TiAl₃(001) on top of AlGaAs₂(100) [zincblende (110)]; ML-r2SCAN+rVV10 with HSE06 band edges (remark: this method failed a lab check); φBn: 0.8 eV
amorphous Ge–Y–Al–O (19.2 at.% Ge, 12.3 at.% Y, 4.7 at.% Al and 63.8 at.% O); an ML model of a learned potential; volumetric mass density: 4.2 g/cm^3
Pb₂NpSnO₆ (P2₁/c); ML-r2SCAN+U; formation energy: -2.2 eV per atom
Zn₀.₆₈₇₅Cd₀.₃₁₂₅Se/Cd₀.₃₇₅Mg₀.₆₂₅S₀.₇₅Se₀.₂₅ heterojunction, strained to GaAs (001); ML-HSE06 + spin-orbit coupling (remark: this method failed a lab check); CBO (Cd₀.₃₇₅Mg₀.₆₂₅S₀.₇₅Se₀.₂₅ relative to Zn₀.₆₈₇₅Cd₀.₃₁₂₅Se): 0.2 eV
C7H3NO4Zn (Pna21), H and C on each other's sites, charge: 0; ML-r²SCAN; energy required to interchange two atoms on nearby lattice sites: 1.2 eV
SrCuMnSe3 (Cmcm); ML-HSE06; predicted bandgap: 0.0 eV
amorphous Si39Al28Sr19B14 oxide; ML-r2SCAN+rVV10 (remark: a learned potential made the glass); energy of formation ΔEf: -3.1 eV per atom
amorphous SiO2/HfO2 with an oxide layer of Gd, at 10.9×10¹⁴ cations/cm²; ML-r²SCAN (remark: a learned potential made the glass; this method failed a lab check; the HfO2 is largely crystalline); shift in threshold voltage: -0.45 V
Sr₀.₅Pb₀.₅Hf₀.₂₅Ti₀.₇₅O₃/LaSc₀.₂₅Lu₀.₇₅O₃ heterojunction, strained to SrTiO₃ (001); an ML model of a dielectric-dependent hybrid + spin-orbit coupling (remark: this method failed a lab check); CBO (LaSc₀.₂₅Lu₀.₇₅O₃ relative to Sr₀.₅Pb₀.₅Hf₀.₂₅Ti₀.₇₅O₃): 3.3 eV
BaMgF₄(010)/LaGaO₃(001) junction; ML-r2SCAN+rVV10 (remark: this method failed a lab check); ideal work of separation: 0.9 J/m2
AlV₂Pd₈ (Fm3̄m); ML-r²SCAN; formation energy: -0.4 eV per atom
zircon-type ErCrO₄; ML-r2SCANh (remark: 4f levels left out); predicted bandgap: 1.2 eV
Ba8TmIrC3N8 (P-1), (-221) surface, from the bulk band edges; ML-r2SCAN+rVV10 (remark: 4f levels left out); ionization potential (IP): 2.0 eV
amorphous Ti56S33Al11 oxide; ML-r²SCAN (remark: a learned potential made the glass); per-atom formation energy: -2.6 eV per atom
Ta31VN32 (Pm-3m); ML-r²SCAN; formation energy: -1.0 eV per atom
amorphous Si–Sc–O (23.6 at.% Si, 11.6 at.% Sc and 64.7 at.% O); ML-HSE06 (remark: a learned potential made the glass); predicted band gap including tail states: 5.6 eV
Co₅CdAs (001) (P4/mmm); ML-r²SCAN; r²SCAN ΔE_ads(O): 0.5 eV
WPt₉In₂ (001) (P4/mmm); ML-r²SCAN; work function φ: 4.5 eV
Ca₂Ag₃Ge (112̄6) (R3̄m); ML-r2SCAN+rVV10; work function φ: 3.3 eV
CaPdThSe₃ (F4̄3m); ML-r2SCAN+rVV10; effective mass of a hole (m*h): 1.4 m_0
Hf₁₀FeCuPd₆ (Pmc2₁), neutral Cu-site vacancy (V_Cu), in the copper-rich limit; ML-r²SCAN; E_f: 1.6 eV
Cs₂Cd₅SnSe₈ (P1̄); ML-r2SCANh; εs: 10
Pd₂Te₃ (R3̄m), neutral Te-site vacancy (V_Te), in the tellurium-rich limit; ML-r2SCAN+rVV10; E_f: 1.4 eV
Pd(111) contact to ML BiOCl; ML-r2SCAN+rVV10; Wad (unrelaxed): 0.6 J/m2
K₂PbMgBr₂Cl₄ (101̄1) (P3̄m1); ML-r2SCAN+rVV10; E_surf: 0.3 J/m2
amorphous Al–Si–O–N (21.9 at.% Al, 17.2 at.% Si, 48.1 at.% O and 12.8 at.% N); an ML model of a learned potential; volumetric mass density: 2.8 g/cm^3
Ni₂Th₇O₁₂ (P3̄m1); ML-r²SCAN; rigidity modulus: 68 GPa
Ni3Pd (I4/mmm), (101) surface; ML-r²SCAN; E_surf: 2.1 J/m2
ThInSnSb (P2₁/m); ML-r²SCAN; bulk elastic modulus: 67 GPa
Cs₂GeO₃ (Cmcm), O-site vacancy (V_O); ML-r2SCAN with HSE06 band edges (remark: further charges may be stable); (+1/0) CTL above the VBM: 2.3 eV
Nb4In3Ag9Pt2 (P-4); ML-r²SCAN; plasma energy ħω_p: 2.6 eV
C₁₂H₁₈ (R3̄); ML-r2SCAN+rVV10, quasi-harmonic to first order; r²SCAN orientation-averaged coefficient of linear thermal expansion at 300 K: 28 ppm/°C